Estimated by a model fitted to DFT

Calculations on Cmcm BaPd(010) on Pm-3m NdZn(110) with ML-r²SCAN+rVV10 yield an interface separation energy of 1.12 J m-2.
Calculations on Pr<sub>2</sub>O<sub>2</sub>Se (0001)/hexagonal CdS (10-10) with ML-r²SCAN+rVV10 yield an interface separation energy of 0.85 J m-2.
Calculations on Mo<sub>2</sub>N (101)/tetragonal GeO<sub>2</sub> (100) with ML-r²SCAN+rVV10 (remark: this method failed a lab check: work of separation) yield an interface separation energy of 2.67 J m-2.
Calculations on ZrGe<sub>2</sub> (001)/HoHg (100) with ML-r²SCAN+rVV10 yield an interface separation energy of 2.61 J m-2.
With ML-r²SCAN+rVV10, we obtain for NiAl (110)/CuAl (10-1) an interface separation energy of 2.8 J m-2.
Calculations on Pmmn CuTe(001) on C2/m MnPS3(001) with ML-r²SCAN+rVV10 (remark: this method failed a lab check: work of separation) yield an interface separation energy of 0.25 J m-2.
With ML-r²SCAN+rVV10, we obtain for Rb<sub>2</sub>SnCl<sub>6</sub> (111)/Li<sub>2</sub>Te (111) an interface separation energy of 0.27 J m-2.
Calculations on Zr<sub>9</sub>S<sub>2</sub> (001)/TaAs (001) with ML-r²SCAN+rVV10 yield an interface separation energy of 4.49 J m-2.
With ML-r²SCAN+rVV10, we obtain for Y<sub>2</sub>C (0001)/Cu<sub>2</sub>HgGeS<sub>4</sub> (110) (remark: this method failed a lab check: work of separation) an interface separation energy of 3.25 J m-2.
With ML-r²SCAN+rVV10, we obtain for LaSF (001)/Bi<sub>2</sub>O<sub>2</sub>Se (103) an interface separation energy of 0.99 J m-2.
With ML-r²SCAN+rVV10, we obtain for Zr<sub>3</sub>AlN (021)/BaS<sub>3</sub> (001) (remark: this method failed a lab check: work of separation) an interface separation energy of 3.36 J m-2.
With ML-r²SCAN+rVV10, we obtain for R-3 ZnPtF6(01-12) on R-3 MgTiO3(01-12) an interface separation energy of 1.3 J m-2.
Calculations on Cu<sub>2</sub>CdSiTe<sub>4</sub> (001)/KCl (100) with ML-r²SCAN+rVV10 yield an interface separation energy of 0.26 J m-2.
Calculations on F-43m CdSe(110) on F-43m TiNiSn(110) with ML-r²SCAN+rVV10 yield an interface separation energy of 1.97 J m-2.
Calculations on Bi<sub>4</sub>Se<sub>3</sub> (0001)/Ca<sub>4</sub>P<sub>2</sub>O (001) with ML-r²SCAN+rVV10 (remark: this method failed a lab check: work of separation) yield an interface separation energy of 0.51 J m-2.
With ML-r²SCAN+rVV10, we obtain for HoRh (100)/VN (100) an interface separation energy of 2.8 J m-2.
Calculations on CoSi (100)/Mo (100) with ML-r²SCAN+rVV10 yield an interface separation energy of 4.86 J m-2.
With ML-r²SCAN+rVV10, we obtain for Nb<sub>4</sub>N<sub>5</sub> (100)/BaNb<sub>2</sub>O<sub>6</sub> (001) (remark: this method failed a lab check: work of separation) an interface separation energy of 1.76 J m-2.
With ML-r²SCAN+rVV10, we obtain for TmAu (100)/HoN (100) (remark: this method failed a lab check: work of separation) an interface separation energy of 2.62 J m-2.
With ML-r²SCAN+rVV10, we obtain for Ag<sub>2</sub>F (10-10)/CoAl (110) an interface separation energy of 2.15 J m-2.
Calculations on Ir (111) bonded to B-ended aluminium diboride-type ZrB<sub>2</sub> (0001) with ML-r²SCAN+rVV10 (remark: this method has passed no lab check, and failed one on pairs that react) yield a work of interfacial separation per unit area of 5.03 J m-2.
Calculations on CsPbCl<sub>3</sub> (100)/ZnAl<sub>2</sub>O<sub>4</sub> (100) with ML-r²SCAN+rVV10 yield an interface separation energy of 1.28 J m-2.
Calculations on R-3m Al4C3(0001) on P-3m1 Ba5Nb4O15(0001) with ML-r²SCAN+rVV10 yield an interface separation energy of 0.73 J m-2.
Calculations on YGe (010)/hexagonal Co (0001) with ML-r²SCAN+rVV10 yield an interface separation energy of 3.22 J m-2.